# Learned estimates of DFT results for real and hypothetical materials (not first-principles results)

With ML-r2SCAN, we obtain for orthorhombic La2PtZn5(130) surface (Cmcm, No. 63) a vacuum work function of 3.41 eV.
With ML-r2SCAN+rVV10, we obtain for the (11-23) surface of CsRbCd2Br6 (R32) a surface energy σ of 0.27 J m-2.
Calculations on orthorhombic ordered Zn0.5Hg0.5S (Pmc21, No. 26) with ML-r2SCAN yield a high-frequency dielectric constant ε_∞ of 6.93.
Calculations on a (110)-oriented surface of cubic silver bismuth selenide (AgBiSe2) (Fd-3m, No. 227) with an ML model of the study of adsorption in HSE06 (starting from r2SCAN+rVV10's structures) yield an adsorption energy E_ads of O at the HSE06 level of 2.02 eV.
With ML-r2SCAN, from the Fermi surface, we obtain for monoclinic Y2CoSi2 (C2/m, No. 12) a mean intraband plasma frequency of 1.97 eV.
With ML-r2SCAN with HSE06's shift, we obtain for Al0.46Sc0.34Lu0.2O1.5 glass (remark: a learned potential made the glass; this method failed a lab check) a predicted optical band gap E_g from the Tauc plot of 5.70 eV.
With ML-r2SCAN, from the Fermi surface, we obtain for triclinic Zr6Mn2Cu6Ni3As7 (P-1, No. 2) a mean intraband plasma frequency of 1.62 eV.
Calculations on TaSb2(001) [C2/m] on top of La2O3(110) [Ia-3] with ML-r2SCAN+rVV10 with HSE06 band edges (remark: this method failed a lab check) yield an E_c − E_F at the interface of 1.04 eV.
Calculations on trigonal Sr3CrV2O9 (P-3m1, No. 164) with ML-r2SCAN+U yield an E_form of -2.91 eV per atom.
Calculations on the interface of PbHfxSn1−xO3 (x = 0.25) with YScO3, coherently strained to (001)-oriented BaSn0.5Ti0.5O3 with an ML model of a dielectric-dependent hybrid+SOC (remark: this method failed a lab check) yield a conduction-band edge of YScO3 above that of PbHf0.25Sn0.75O3 of 2.56 eV.
Calculations on LiF4IO6·F2O (P-1) with ML-HSE06 yield a high-frequency dielectric constant ε_∞ of 2.37.
Calculations on rhombohedral Na2U3MoO12 (R-3m, No. 166) with ML-HSE06 yield a predicted VBM–CBM gap of 1.71 eV.
Calculations on NaScO2(0001) [R-3m] with a Mg4Nb2O9(0001) [P-3c1] overlayer with ML-r2SCAN+rVV10 (remark: this method failed a lab check) yield an ideal work of separation of 2.16 J m-2.
Calculations on Ni2P (Fm-3m) with ML-r2SCAN yield a modulus of rigidity of 58 GPa.
Calculations on ThCu2P2(0001) [P-3m1] on ZrO2(110) [Pca21], fit 3 with ML-r2SCAN+rVV10 with HSE06 band edges yield a valence-band edge of ThCu2P2 above that of ZrO2 of 3.04 eV.
Calculations on Cu2TiS3 (Cmc21) with ML-r2SCAN+rVV10 (remark: without LO-TO splitting) yield a highest Γ-point phonon frequency of 425 cm⁻¹.